A fitted model's guesses for real and hypothetical materials:

ML-r2SCAN+rVV10 with HSE06 band edges gives ML ZrNCl in contact with Ta2Se (remark: this method failed a lab check) an electron barrier of 0.2 eV. ML-r2SCAN+rVV10 with HSE06 band edges predicts that ML GaS in contact with graphite (remark: this method failed a lab check) has an electron barrier of 1.0 eV.